Read every value below as a machine-learned estimate of what the stated method would give, not as a calculation or measurement. Some random noise has been added.

For the binding energy (energy released when two neutral defects form a neutral pair) for the nearest-neighbour configuration of aluminum substituting for Mo and the Si_Mo substitutional defect in 1L MoSe2, the ML-predicted HSE06 hybrid DFT value is 1.0 eV.
In the case of Sc on C's site next to interstitial H in C (Fd-3m), the binding energy (positive if they attract) (between neutral defects) from ML-predicted HSE06 hybrid DFT is 4.8 eV.
For a defect pair of an aluminum-for-gallium substitution and a gallium-site vacancy in cubic AsGa, the ML-predicted HSE06 hybrid DFT binding energy E_b (neutral defects, energy released on pairing) is 0.66 eV.
We report the ML-predicted HSE06 hybrid DFT binding energy (positive if they attract) (between neutral defects) for interstitial Ru next to interstitial Zr in zinc-blende AlAs (F-43m) as about 1.59 eV.
Turning to the Cd$_\text{Si}$-P$_\text{N}$ complex in β-silicon nitride, the ML-predicted HSE06 hybrid DFT association energy for neutral pair from neutral constituents (positive = bound) amounts to about 1.6 eV.
